ML estimates (not first-principles results).

ML-r²SCAN predicts that NbO5V (Cc) has a r2SCAN Eg w/o SOC of 2.53 eV.
ML-r2SCAN+rVV10 and r2SCAN gives Na3Ho2Br9 (P2) a band center of the strongest IR absorption of 174 cm^-1.
ML-r2SCAN with HSE06 band edges gives a rhodium-on-chromium antisite defect in CrRhS3 (Pnma) (remark: further charges may be stable) a (0/−) thermodynamic transition level below the conduction band edge of 0.43 eV.
ML-r2SCAN+rVV10 shifted to the HSE06 gap gives C7H5Br3O6 (P-1) a Vd of 34.5.
ML-r2SCAN with spin–orbit coupling predicts that As3At2ClMn3 (P-1) has a k-linear spin-splitting coefficient of the valence band of 0.0000 eV Å.
ML-r²SCAN gives CuPt3W2 (Pmm2) a shear-wave speed cs of 2.66 km s⁻¹.
ML-r2SCAN+rVV10 gives BiCa2O6Sb (P2_1/m) a Debye characteristic temperature from the first moment of the phonon spectrum of 599 K.
ML-r2SCAN and r2SCAN+rVV10 predicts that MgB2N2H11 (P21/c) has a birefringence magnitude of 0.032.